Surrogate-model predictions for real and hypothetical materials (not first-principles results)

| crystal | space group | method | remark | result |
|---|---|---|---|---|
| (100) GaBiBa2O6 surface | Fm-3m | ML-r2SCAN | - | surface energy 1.01 J/m^2 |
| non-crystalline SiO2–MgO–Al2O3–ZrO2 (66.3 mol% SiO2, 18.2 mol% MgO, 7 mol% Al2O3, 8.6 mol% ZrO2) | - | ML-r2SCAN | a learned potential made the glass | εs 6.15 |
| Cmcm ZrSi2(021) on I4/mmm Ba3In2O6(001) | - | ML-r2SCAN+rVV10 with HSE06 band edges | this method failed a lab check | n-type barrier height -0.35 eV |
| V4C2GaP | P-6m2 | ML-r2SCAN | - | predicted band gap Eg 0.00 eV |